Formula	Symmetry	System	Functional	Remark	Result
MgYAl	Amm2	-	ML-DFT-r2SCAN	-	bulk elastic modulus 60 GPa
hexagonal boron nitride (0001)/ZnAl2C2 (0001) (P-3m1) heterointerface	-	-	ML-r²SCAN+rVV10 with HSE06 band edges	-	ΔE_v (BN relative to ZnAl2C2) -2.6 eV
In0.375Al0.25Ga0.375N/In0.25Al0.5Ga0.25N heterojunction on Mg0.1875Zn0.8125O(10−10)	-	-	ML-HSE06+SOC	this method failed a lab check	ΔE_c (In0.25Al0.5Ga0.25N relative to In0.375Al0.25Ga0.375N) 0.5 eV
Hf(0001) on W-ended WC(0001) (tungsten carbide structure)	-	-	ML-r²SCAN+rVV10	this method failed a lab check	W_sep 4.8 J/m²
ScCo/AlGaAs2 (001)	-	-	ML-DFT-r2SCAN	-	γ_int 0.0 J/m²
RbAu3Zr4	P4/mmm	(102) surface plane	ML-DFT-r2SCAN	-	γ_surf 1.0 J/m²
AlCr2GaFe4Te10	P-1	-	ML-r²SCAN+rVV10	-	bulk elastic modulus 41 GPa
arsenic pentoxide (100)/rhombohedral germanium telluride (11-20) interface	-	-	ML-r²SCAN+rVV10	this method failed a lab check	W_sep 1.1 J/m²
ScBr3	R-3	(0001) surface plane, from the bulk band edges	ML-r²SCAN+U+rVV10	-	ionization potential 7.5 eV
ThCoBi	F-43m	(100) surface plane	ML-DFT-r2SCAN	-	γ_surf 1.1 J/m²
ZrZn5InCoAg	C2	(10-1) surface plane	ML-DFT-r2SCAN	-	work function 4.2 eV
Ca2Si	Pnma	interstitial Si	ML-DFT-HSE06	further charges may be stable	(0/1-) thermodynamic transition level above the valence band edge 0.5 eV
DySi3O	P2_1/m	-	ML-r²SCAN+rVV10	4f levels left out	estimated VBM–CBM gap 0.8 eV
BaSeO4	Pbcn	K_Ba center	ML-DFT-HSE06	further charges may be stable	(0/1-) thermodynamic transition level above the valence band edge 0.9 eV
GdPd7PbAu	Fm-3m	-	ML-DFT-r2SCAN	-	bulk elastic modulus 146 GPa
AgNbO3/BaHf0.5Sn0.5O3 on PbHfO3(001)	-	-	an ML model of a dielectric-dependent hybrid+SOC	this method failed a lab check	ΔE_c (BaHf0.5Sn0.5O3 relative to AgNbO3) 3.2 eV
ordered Cd0.75Zn0.25Se	P-43m	(100) surface plane, from the bulk band edges	ML-DFT-HSE06	-	ionization potential 5.9 eV
glassy Se0.78Sb0.1Ge0.07Ga0.05	-	-	ML-DFT-HSE06	a learned potential made the glass	estimated band gap excluding tail states 1.9 eV
Si1−xGex (x = 0.71875)/Si1−xGex (x = 0.59375) heterojunction on Si0.875Ge0.125(001)	-	-	ML-HSE06+SOC	this method failed a lab check	ΔE_v (Si0.28125Ge0.71875 relative to Si0.40625Ge0.59375) 0.1 eV
ordered Zn0.8Cd0.2S	I-4m2	Cd_S center, optimal growth conditions for forming the defect	ML-r²SCAN with HSE06 band edges	further charges may be stable	E_form (E_F at midgap) 2.3 eV
Cs2Li3Y2Cu5S8	P-1	-	ML-DFT-r2SCAN	without LO-TO splitting	highest phonon wavenumber at q = 0 (without LO–TO splitting) 404 1/cm
GaAs0.5Sb0.5/ZnSe on GaAs(001)	-	-	ML-HSE06+SOC	this method failed a lab check	ΔE_v (GaAs0.5Sb0.5 relative to ZnSe) 1.6 eV
HoMnSi	Pnma	(102) surface	ML-RPBE	-	nitrogen adsorption energy calculated with the RPBE functional -1.6 eV
glassy Ga0.65Te0.35	-	-	ML-r²SCAN with HSE06's shift	a learned potential made the glass; this method failed a lab check	estimated optical gap E_opt from Tauc extrapolation 0.7 eV